- BaSr7Ac8Fe8Ti8O48 [#216]: ML-PBE0 ε_inf 4.97
- MnGa2SeS3 [P1]: ML-DFT-r2SCAN estimated bandgap energy 2.41 eV